Learned estimates of DFT results for real and hypothetical materials.

Ni<sub>3</sub>B/6H-SiC(000-1) by ML-r²SCAN => interfacial energy γ 1.49 J/m²
RbRh4Sb12 (space group Im-3), (100) surface by ML-r²SCAN+rVV10 => surface energy per unit area 0.85 J/m²
B2 C1 Fe3 N6 (space group R-3), N_C–C_N double antisite, charge: 0 by ML-r²SCAN => site-exchange energy for two neighboring atoms 2.39 eV
Ir(111)–LaOBr(001) (matlockite structure) interface by ML-r²SCAN+rVV10 (remark: this method failed a lab check) => work of separation 0.44 J/m²